Machine-learning estimates, not calculations

{"formula": "Pm-3m YbPd(110) on Pm-3m KMgF3(100)", "xc": "ML-r²SCAN+rVV10", "remark": "this method failed a lab check: work of separation", "interfacial work of separation [J/m2]": 0.87}
{"formula": "P-6m2 WC(10-11) on top of P213 PtAl(110)", "xc": "ML-r²SCAN+rVV10", "interfacial work of separation [J/m2]": 4.13}
{"formula": "P63/mmc Co(10-10) on top of Pm-3m TiTc(100)", "xc": "ML-r²SCAN+rVV10", "interfacial work of separation [J/m2]": 4.24}
{"formula": "P6222 NbSi2(10-11) on R-3m Pt2Te3(0001)", "xc": "ML-r²SCAN+rVV10", "interfacial work of separation [J/m2]": 1.3}
{"formula": "P63/mcm Hf5Ge3(0001) on top of P4/mmm CoPt(100)", "xc": "ML-r²SCAN+rVV10", "interfacial work of separation [J/m2]": 4.1}
{"formula": "P6/mmm LaGa2(10-11) on Fm-3m Co2MnSi(111)", "xc": "ML-r²SCAN+rVV10", "interfacial work of separation [J/m2]": 3.2}
{"formula": "R3m MoS2(0001) on top of Fm-3m Xe(111)", "xc": "ML-r²SCAN+rVV10", "interfacial work of separation [J/m2]": 0.15}
{"formula": "film of Cu(001) on Ti-ended Ti2AlN(0001) (211 MAX type)", "xc": "ML-r²SCAN+rVV10", "remark": "this method has passed no lab check, and failed one on pairs that react", "interfacial work of separation [J/m2]": 4.64}
{"formula": "P6/mmm ScB2(0001) on top of F-43m InSb(111)A", "xc": "ML-r²SCAN+rVV10", "remark": "this method failed a lab check: work of separation", "interfacial work of separation [J/m2]": 2.23}
{"formula": "Pm-3m ZrRu(100) on I-42m Zr3GeO8(001)", "xc": "ML-r²SCAN+rVV10", "remark": "this method failed a lab check: work of separation", "interfacial work of separation [J/m2]": 3.95}
{"formula": "Fm-3m PbTe(110) on F-43m ScPdSb(110)", "xc": "ML-r²SCAN+rVV10", "interfacial work of separation [J/m2]": 1.65}
{"formula": "P63/mmc NbSe2(0001) on top of P-3m1 SrMg2N2(0001)", "xc": "ML-r²SCAN+rVV10", "remark": "this method failed a lab check: work of separation", "interfacial work of separation [J/m2]": 1.02}
{"formula": "P63/mmc Ru(0001) on top of P63mc InN(0001)A", "xc": "ML-r²SCAN+rVV10", "remark": "this method failed a lab check: work of separation", "interfacial work of separation [J/m2]": 3.47}
{"formula": "P63mc MoN(10-10) on top of Pm-3m SrTl(110)", "xc": "ML-r²SCAN+rVV10", "interfacial work of separation [J/m2]": 1.96}
{"formula": "film of Sc(0001) on LaScO3(100) (orthorhombic perovskite type)", "xc": "ML-r²SCAN+rVV10", "remark": "this method failed a lab check: a work of adhesion's change between two substrates", "interfacial work of separation [J/m2]": 2.18}
{"formula": "I-42m Cu2ZnSiTe4(001) on P42/mnm FeGa3(001)", "xc": "ML-r²SCAN+rVV10", "interfacial work of separation [J/m2]": 1.39}
{"formula": "Pm-3m LaPb3(110) on top of R-3m PtCoO2(0001)", "xc": "ML-r²SCAN+rVV10", "interfacial work of separation [J/m2]": 3.63}
{"formula": "P4/mbm Hf3Si2(110) on top of P-31m SrSb2O6(10-11)", "xc": "ML-r²SCAN+rVV10", "remark": "this method failed a lab check: work of separation", "interfacial work of separation [J/m2]": 4.26}
{"formula": "F-43m InSb(100) on top of Fm-3m SrSe(100)", "xc": "ML-r²SCAN+rVV10", "interfacial work of separation [J/m2]": 0.62}
{"formula": "Ccce AuSn4(001) on top of R-3m LaCuO2(11-20)", "xc": "ML-r²SCAN+rVV10", "remark": "this method failed a lab check: work of separation", "interfacial work of separation [J/m2]": 0.73}
{"formula": "Pm-3m ZrRh3(100) on Fm-3m Pt(100)", "xc": "ML-r²SCAN+rVV10", "interfacial work of separation [J/m2]": 6.04}
{"formula": "P-3m1 Zr5Te6(11-20) on P-3m1 SrZn2P2(0001)", "xc": "ML-r²SCAN+rVV10", "remark": "this method failed a lab check: work of separation", "interfacial work of separation [J/m2]": 1.27}
{"formula": "I4/mmm ZrH2(101) on top of R-3m Bi(0001)", "xc": "ML-r²SCAN+rVV10", "interfacial work of separation [J/m2]": 0.76}
{"formula": "Pnma GeSe(100) on top of P63mc KSnAs(10-10)", "xc": "ML-r²SCAN+rVV10", "interfacial work of separation [J/m2]": 0.46}
{"formula": "Pm-3m ScAl3(110) on top of P4/mmm MnPt(110)", "xc": "ML-r²SCAN+rVV10", "interfacial work of separation [J/m2]": 3.32}
{"formula": "film of Ir(111) on NiGe(111) (MnP type)", "xc": "ML-r²SCAN+rVV10", "remark": "this method has passed no lab check, and failed one on pairs that react", "interfacial work of separation [J/m2]": 3.72}
{"formula": "film of Sn(100) on MoSi2(001) (molybdenum disilicide type)", "xc": "ML-r²SCAN+rVV10", "remark": "this method has passed no lab check, and failed one on pairs that react", "interfacial work of separation [J/m2]": 1.59}
{"formula": "I4/mmm TiGa3(101) on top of Pm-3m YAg(100)", "xc": "ML-r²SCAN+rVV10", "interfacial work of separation [J/m2]": 3.02}
{"formula": "Fm-3m ZrB12(110) on Cmcm TiSi2(021)", "xc": "ML-r²SCAN+rVV10", "interfacial work of separation [J/m2]": 2.86}
{"formula": "film of Mg(0001) on Ta2C(01−11) (anti-CdI2 type)", "xc": "ML-r²SCAN+rVV10", "remark": "this method has passed no lab check, and failed one on pairs that react", "interfacial work of separation [J/m2]": 2.49}
{"formula": "P63/m Nb3Se4(10-10) on P-6m2 InSe(0001)", "xc": "ML-r²SCAN+rVV10", "remark": "this method failed a lab check: work of separation", "interfacial work of separation [J/m2]": 0.64}
{"formula": "P63/mmc MoSe2(0001) on top of R-3 CrGeTe3(0001)", "xc": "ML-r²SCAN+rVV10", "interfacial work of separation [J/m2]": 0.28}